These calculated values have been blurred a little, so none is exact

Formula & Symmetry & Case & Functional & Remark & Result \\
\hline
baddeleyite-type HfO$_2$ & - & O-H pair ($\mathrm{O_{i}}$–$\mathrm{H_{i}}$) & approximate HSE06 & - & binding energy (positive if they attract) (H_i(+1) + O_i(0) → H_i–O_i(+1)) 0.14 eV \\
α-Al2O3 & R-3c & Hf on Al's site next to Zr on Al's site & approximate HSE06 & - & binding energy (positive if they attract) (between neutral defects) 1.46 eV \\
wurtzite GaN & P63mc & Be on Ga's site next to Sc on Ga's site & approximate HSE06 & - & binding energy (positive if they attract) (between neutral defects) 0.27 eV \\
α-quartz SiO$_2$ & - & N-Ge pair ($\mathrm{N_{O}}$–$\mathrm{Ge_{Si}}$) & approximate HSE06 & - & binding energy (positive if they attract) (between neutral defects) 0.13 eV \\
m-ZrO$_2$ & - & F-N pair ($\mathrm{F_{i}}$–$\mathrm{N_{O}}$) & approximate HSE06 & N_O–F_i(+6) can rearrange into a lower defect; the host may rearrange around N_O–F_i(+6); N_O–F_i(+6) may not be converged; N_O–F_i can rearrange into a lower defect; F_i(+1) can rearrange into a lower defect; F_i can rearrange into a lower defect & binding energy (positive if they attract) (N_O(+5) + F_i(+1) → N_O–F_i(+6)) 1.18 eV \\
4H-SiC & - & F-B pair ($\mathrm{F_{C}}$–$\mathrm{B_{Si}}$) & approximate HSE06 & - & binding energy (positive if they attract) (between neutral defects) 4.22 eV \\